According to ML-r²SCAN, Sr6CuH24Ir3 (I422, #97) has an electron effective mass in the ab plane of 1.75 m_e. At the ML-r2SCAN+U level, Zn2MnSbO4 (P4/mmm) shows an ω_p,min of 1.17 eV. At the ML-HSE06+SOC level, the In0.625Al0.375As0.75Sb0.25/In0.4375Ga0.5625As0.125Sb0.875 heterojunction on In0.625Al0.375As(001) shows an estimated band gap of In0.625Al0.375As0.75Sb0.25 of 0.83 eV. According to ML-r2SCAN+U, the (11-20) surface plane of thallium manganese trifluoride (TlMnF3) (R-3c, #167) has an estimated energy gap at the surface of 3.04 eV. At the ML-r2SCAN with HSE06 band edges level, the RuGa/GaN(10-10) contact (remark: this method failed a lab check) shows a p-type barrier height of 2.01 eV. According to ML-r²SCAN, Ca2TiFe2IrRh5 (Pm) has a ρ_calc of 8.88 g/cm^3. At the ML-r2SCAN+rVV10 level, Cs3K2GdTlI9 (Imm2, #44) shows a vibrational Helmholtz energy A_vib at 600 K of -310 meV/atom. According to ML-r2SCAN+rVV10, the SiO2(101) (α-cristobalite structure)/Na(110) interface (remark: this method failed a lab check) has a contact angle of 81 °.